Estimates, from a fitted model

Columns: ML-estimated fundamental band gap [electron volts]; ML-estimated bulk modulus [GPa]
tetragonal K4I0.02Br1.98O (No. 139), 2.8 17.7
Cs1.2K0.8Sn2Br3I3, 1.7 13.2
Cd2Ge0.99Si0.01As4, 0.79 52
Cr2CoSe2Cl4, 1.4 31.3
Ca5(Cr7O13)2, 2.5 183
Y3Te(ClO2)3, 3.7 88
Cs2AgAl0.1Sb0.9Br6, 2.2 22.6
cubic Ca3P4 (No. 220), 1.4 58
CaSb4Se7, 0.9 40.9
Mg0.99Ni0.01O, 6.9 163
C0.7Ir0.3, 1.6 257
SrHgGeS4, 3.0 40.7
ZnSiP1.6Bi0.4, 1.6 83
KAlP2S6, 3.5 19.7
Na3CsCr2H18O17, 3.3 22.6
YAuS2O8, 3.4 57